Approximate values: calculated results with some random noise added.

According to approximate r²SCAN (VASP, unrelaxed, cutoff ev: 420, datasets: semicore, spin orbit: False), the electron barrier height shift for the indium dopant on germanium site 15 (surrounded by 5 Ti, 2 Ge and 2 Si) in an amorphous Ti0.50(Si,Ge)0.50 contact layer on Si0.5Ge0.5 (wide sample 4) equals -0.08 eV.
Within the approximate DFT-r2SCAN approximation, the metastable (3-/2-) defect level above the top of the valence band for a Ge dopant on an Al site paired with a C dopant on an O site in sapphire (aluminum oxide) (remark: C_O–Ge_Al(-3) has rearranged away from the named sites) takes the value 5.77 eV.
Approximate DFT-HSE06 | Cl on C's site next to interstitial N in 4H-SiC (P63mc) (remark: Cl_C–N_i(+2) is lower with its parts further apart) | metastable (1+/2+) defect level above the top of the valence band | 1.1 eV
The approximate DFT-r2SCAN number for the lowest energy found relative to the nearest-neighbour configuration for defects 3.64 Å apart in charge state +3 of an O vacancy defect paired with a Sc dopant on a Mg site in magnesia is about -0.50 eV.
Estimated unrelaxed work of separation W_sep for the NiTe2/GaS monolayer junction (approximate r²SCAN+rVV10): about 0.05 J/m^2.
For a system consisting of Pt_i diffusion in germanium (neutral), the approximate DFT-r2SCAN three-dimensional migration energy is about 0.7 eV.
